double-layer Hf3Te2
functional: ML-r2SCAN+rVV10
remark: this method failed a lab check
W_sep: 0.459 J m⁻²

bilayer HgBi2S4
functional: ML-r2SCAN+rVV10
remark: this method failed a lab check
W_sep: 0.501 J m⁻²

bilayer PbS2
functional: ML-r2SCAN+rVV10
remark: this method failed a lab check
W_sep: 0.324 J m⁻²

bilayer CoNiSe4
functional: ML-r2SCAN+rVV10
remark: this method failed a lab check
W_sep: 0.686 J m⁻²

double-layer Sr2CuO2Cl2
functional: ML-r2SCAN+rVV10
remark: this method failed a lab check
W_sep: 0.332 J m⁻²

double-layer In2Te2S
functional: ML-r2SCAN+rVV10
remark: this method failed a lab check
W_sep: 0.246 J m⁻²

double-layer Nb2Te6I
functional: ML-r2SCAN+rVV10
remark: this method failed a lab check
W_sep: 0.309 J m⁻²

double-layer NaLa(OH)4
functional: ML-r2SCAN+rVV10
remark: this method failed a lab check
W_sep: 0.497 J m⁻²

double-layer CdAlRu4
functional: ML-r2SCAN+rVV10
remark: this method failed a lab check
W_sep: 0.424 J m⁻²

double-layer CoAsS3
functional: ML-r2SCAN+rVV10
remark: this method failed a lab check
W_sep: 0.347 J m⁻²

bilayer Sn2BiSe2
functional: ML-r2SCAN+rVV10
remark: this method failed a lab check
W_sep: 0.410 J m⁻²

double-layer MnPS3
functional: ML-r2SCAN+rVV10
remark: this method failed a lab check
W_sep: 0.247 J m⁻²

double-layer HgPSe3
functional: ML-r2SCAN+rVV10
remark: this method failed a lab check
W_sep: 0.272 J m⁻²

double-layer GeSeTe
functional: ML-r2SCAN+rVV10
remark: this method failed a lab check
W_sep: 0.286 J m⁻²

bilayer TiVTe4
functional: ML-r2SCAN+rVV10
remark: this method failed a lab check
W_sep: 0.362 J m⁻²

bilayer VI2
functional: ML-r2SCAN+rVV10
remark: this method failed a lab check
W_sep: 0.206 J m⁻²

bilayer CuC6N6H4O2
functional: ML-r2SCAN+rVV10
remark: this method failed a lab check
W_sep: 0.263 J m⁻²

double-layer Au4Co2PdSe12
functional: ML-r2SCAN+rVV10
remark: this method failed a lab check
W_sep: 0.447 J m⁻²

double-layer In2Si4O11
functional: ML-r2SCAN+rVV10
remark: this method failed a lab check
W_sep: 0.312 J m⁻²

bilayer TiSCl
functional: ML-r2SCAN+rVV10
remark: this method failed a lab check
W_sep: 0.249 J m⁻²

double-layer Fe(OH)2
functional: ML-r2SCAN+rVV10
remark: this method failed a lab check
W_sep: 0.590 J m⁻²

double-layer SnSeS
functional: ML-r2SCAN+rVV10
remark: this method failed a lab check
W_sep: 0.250 J m⁻²

bilayer TaSe2I2
functional: ML-r2SCAN+rVV10
remark: this method failed a lab check
W_sep: 0.233 J m⁻²

double-layer ThLaTe6
functional: ML-r2SCAN+rVV10
remark: this method failed a lab check
W_sep: 0.364 J m⁻²

double-layer Al2Ge2O5(OH)4
functional: ML-r2SCAN+rVV10
remark: this method failed a lab check
W_sep: 0.402 J m⁻²

double-layer Sb2TeSe2
functional: ML-r2SCAN+rVV10
remark: this method failed a lab check
W_sep: 0.311 J m⁻²

double-layer FeO(OH)
functional: ML-r2SCAN+rVV10
remark: this method failed a lab check
W_sep: 0.912 J m⁻²

double-layer La2PCl2
functional: ML-r2SCAN+rVV10
remark: this method failed a lab check
W_sep: 0.212 J m⁻²

bilayer FeBr2
functional: ML-r2SCAN+rVV10
remark: this method failed a lab check
W_sep: 0.214 J m⁻²

double-layer CuTe2
functional: ML-r2SCAN+rVV10
remark: this method failed a lab check
W_sep: 0.491 J m⁻²

double-layer Zn(OH)2
functional: ML-r2SCAN+rVV10
remark: this method failed a lab check
W_sep: 0.530 J m⁻²

double-layer IrZrTe4
functional: ML-r2SCAN+rVV10
remark: this method failed a lab check
W_sep: 0.401 J m⁻²